# Output of a DFT surrogate for real and hypothetical materials (not first-principles results)

According to ML-r²SCAN+rVV10, Ta2Pd3Se8 (Pbam) (temperature: 300) has an average lattice thermal conductivity κL at 300 K without isotope scattering (Boltzmann transport equation, r2SCAN) of 8.6 W/(m·K).